Rough figures, taken from calculations and perturbed at random.

We report the approximate r2SCAN+rVV10 work of separation for rhombohedral molybdenum disulfide (0001) grown on lutetium pyrosilicate (110) as 0.48 J/m².
System: a defect pair of a beryllium-for-aluminum substitution and a beryllium-for-aluminum substitution in AlAs; functional: approximate hybrid DFT (HSE06); transition level below conduction band (0/-1): about 1.5 eV.
What does approximate r2SCAN+rVV10 with HSE06 band edges give for the electron barrier from the lower sheet into the upper of ZrSeS on PtSe2? -0.87 eV.
If approximate DFT (r2SCAN) is used for Pd migration by the vacancy mechanism in Ta (Im-3m, bcc, on Ta's site, paired with a vacancy of Ta), the resulting solute-vacancy binding energy (positive if they attract) is about 0.3 eV.
For N on O's site in alpha-Al2O3 (R-3c) (remark: N_O(+4) may not be converged), the approximate DFT (r2SCAN) transition level above valence band (+4/+3) is 0.04 eV.
We report the approximate DFT (r2SCAN) lowest energy found relative to the nearest pair (charge -3, 4.54 Å apart) for a defect pair of a lanthanum-for-hafnium substitution and a magnesium-for-hafnium substitution in monoclinic HfO2 as -0.09 eV.
With approximate r2SCAN+rVV10 with HSE06 band edges, the valence offset (film less substrate) for P3121 AlAsO4(0001) on P63/mmc WS2(0001) is about -3.3 eV.
In the case of a defect pair of a substitutional platinum impurity and a vacancy in Si, the binding energy (positive if they attract) (between neutral defects) from approximate hybrid DFT (HSE06) is 2.84 eV.
The approximate hybrid DFT (HSE06) functional places the binding energy (positive if they attract) (between neutral defects) for a defect pair of a lanthanum-for-zirconium substitution and a scandium-for-hafnium substitution in monoclinic ordered Hf0.5Zr0.5O2 (Pc, compositionally ordered alloy) at about 0.56 eV.
What does approximate DFT (r2SCAN) give for the segregation energy (from the interior of In0.25Ga0.75As) of interfacial Mg occupying Ga or In lattice sites in the In0.25Ga0.75As/GaAs(001) heterostructure (impurity sheet density 0.78×10¹⁴ cm⁻²)? 0.12 eV.
Next is a defect pair of a zirconium-for-silicon substitution and an oxygen monovacancy in alpha-quartz SiO2, where approximate hybrid DFT (HSE06) puts the binding energy (positive if they attract) (between neutral defects) at 0.01 eV.
Within the approximate HSE06 with spin–orbit coupling approximation, the hole barrier from the first layer into the second for the AlSb0.375P0.625/Sn0.125Ge0.875 heterojunction, pseudomorphic on Ge0.90625Sn0.09375(110) takes the value about -0.8 eV.
The approximate hybrid DFT (HSE06) value of the conduction band offset (Ge less Si) for the interface of Ge on Si(111) is 0.3 eV.
For the metastable transition level below conduction band (+6/+5) of a defect pair of a nitrogen-for-oxygen substitution and a nitrogen-for-oxygen substitution in monoclinic HfO2 (remark: N_O–N_O(+6) may not be converged), approximate hybrid DFT (HSE06) yields about 4.0 eV.
Our approximate hybrid DFT (HSE06) estimate of the segregation energy (from the interior of GaSb) for InAs on (001) GaSb with Se substitution for Sb at the interface (impurity sheet density 1.33×10¹⁴ cm⁻²) is -0.19 eV.
If approximate hybrid DFT (HSE06) is used for interfacial Mn occupying Al or Ga lattice sites in the AlAs/GaAs(001) heterostructure (impurity sheet density 1.56×10¹⁴ cm⁻²), the resulting partition energy (inside AlAs less inside GaAs) is 0.10 eV.
In this work, the free energy of segregation to grain boundaries for Os in Cu at 550 K at the approximate DFT (r2SCAN) level is about -0.3 eV.
